According to ML-r²SCAN, Ba3InNi2Ag4Au (space group Pm) has an imaginary part of the interband dielectric function at 5 eV of 3.84. According to ML-r²SCAN, hexagonal Sc6FeSi2 (space group P-62m) has an imaginary part of the interband dielectric function at 5 eV of 7.33. According to ML-r²SCAN, tetragonal Sr2Ni3PdGa4 (space group P-4m2) has an imaginary part of the interband dielectric function at 5 eV of 4.73. At the ML-r²SCAN level, tetragonal CaCo6As4 (space group I4/mmm) shows an imaginary part of the interband dielectric function at 5 eV of 8.9. According to ML-r²SCAN, Cu8Ni2Rh (space group C2/m) has an imaginary part of the interband dielectric function at 5 eV of 5.91. According to ML-r²SCAN, LaGa2Al (space group Cmcm) has an imaginary part of the interband dielectric function at 5 eV of 7.92. According to ML-r²SCAN, Hf4TlN3 (space group P63/mmc) has an imaginary part of the interband dielectric function at 5 eV of 5.47. According to ML-r²SCAN, hexagonal Ti4InC2Au (space group P-6m2) has an imaginary part of the interband dielectric function at 5 eV of 11.2. According to ML-r²SCAN, cubic Ho4Rh7Ge6 (space group Im-3m) has an imaginary part of the interband dielectric function at 5 eV of 9.1. According to ML-r²SCAN, tetragonal Sr2Au4AgIn3 (space group P-4m2) has an imaginary part of the interband dielectric function at 5 eV of 5.01. At the ML-r²SCAN level, Sr2CaGe2N2 (space group P21/m) shows an imaginary part of the interband dielectric function at 5 eV of 5.48. At the ML-r²SCAN level, monoclinic NiBSb (space group P21/c) shows an imaginary part of the interband dielectric function at 5 eV of 9.2. According to ML-r²SCAN, tetragonal Ru4PtGa5 (space group P4/mmm) has an imaginary part of the interband dielectric function at 5 eV of 6.07. According to ML-r²SCAN, hexagonal Hf2NbRu6 (space group P6/mmm) has an imaginary part of the interband dielectric function at 5 eV of 13.6. At the ML-r²SCAN level, tetragonal RuCo2Zn (space group P4/mmm) shows an imaginary part of the interband dielectric function at 5 eV of 6.83. At the ML-r²SCAN level, orthorhombic La2RhPd (space group Amm2) shows an imaginary part of the interband dielectric function at 5 eV of 7.74. At the ML-r²SCAN level, tetragonal Tb5Au2Sb (space group I4/mcm) shows an imaginary part of the interband dielectric function at 5 eV of 7.50. According to ML-r²SCAN, tetragonal LaY3Mg2 (space group P4/mmm) has an imaginary part of the interband dielectric function at 5 eV of 3.78. At the ML-r²SCAN level, NbIr7 (space group Fm-3m) shows an imaginary part of the interband dielectric function at 5 eV of 9.3. According to ML-r²SCAN, tetragonal VMn3Ni4 (space group I4/mmm) has an imaginary part of the interband dielectric function at 5 eV of 7.18. At the ML-r²SCAN level, monoclinic Ba6Co2Ag (space group C2/m) shows an imaginary part of the interband dielectric function at 5 eV of 2.15. At the ML-r²SCAN level, orthorhombic La13HoMg3Al (space group Amm2) shows an imaginary part of the interband dielectric function at 5 eV of 3.77. According to ML-r²SCAN, tetragonal SrCoSn2Ge (space group I4mm) has an imaginary part of the interband dielectric function at 5 eV of 7.65. According to ML-r²SCAN, tetragonal LaPd7As2 (space group I4/mmm) has an imaginary part of the interband dielectric function at 5 eV of 7.93.